Please note that all values here are machine-learned estimates of the indicated method's results, not actual calculations or measurements. Some random noise has been added.

Within the surrogate HSE06 approximation, the vacancy-dopant cluster binding energy (amount by which the neutral cluster lies below all its isolated neutral parts) for the Ga3ZnV cluster in diamond-cubic germanium (Fd$\bar{3}$m) takes the value 2.7 eV.
The binding energy (positive = bound) for neutral pair from neutral constituents for Re on Ge's site next to interstitial Zr in diamond-cubic Ge (Fd-3m), according to surrogate HSE06, is about 2.20 eV.
The table lists the surrogate HSE06 pair binding energy for neutral pair from neutral constituents (positive means attraction) for a S–Zr defect pair (Sᵢ–Zrᵢ) in bromellite (beryllium monoxide) as about 6.42 eV.
The binding energy of the complex (neutral pair from neutral constituents, positive means attraction) for the Cl-Hf pair (Cl<sub>Ge</sub>–Hf<sub>Ge</sub>) in Ge, according to surrogate HSE06, is 2.3 eV.
The surrogate r2SCAN+rVV10 prediction for the film-substrate work of separation (including relaxation, with the impurity remaining on the surface where it is more stable) of a layer of Ta (110) on a substrate of MgO (001) with 0.56 ML of carbon sandwiched between them (remark: this method failed a lab check: a work of adhesion's change between two substrates) is about 1.0 J m-2.
Checked the surrogate r²SCAN separation energy per unit area (after relaxation, impurity kept on the side that minimizes the energy) for Ag (001) on IrO2 (101) with hydrogen at an areal density of 8.2 nm^-2 trapped beneath the film (remark: not checked against measurements) and got about 1.0 J m-2.
Going by surrogate HSE06, the binding energy (positive if they attract) (between neutral defects) for the zinc–vacancy complex (Zn_Ca–V_F) in CaF2 (No. 225) should be about 0.1 eV.
